{"compound": "palmierite-type barium orthovanadate", "system": "nitrogen-on-oxygen substitution (N_O)", "method": "ML-r2SCAN with HSE06 band edges", "remark": "further charges may be stable", "trap level Et − Ev (+/0) [eV]": 2.1}
{"compound": "CsAgO", "space_group": "I4/mmm", "system": "nitrogen-on-oxygen substitution (NO)", "method": "ML-r2SCAN+rVV10 with HSE06 band edges", "remark": "further charges may be stable", "trap level Et − Ev (+/0) [eV]": 0.5}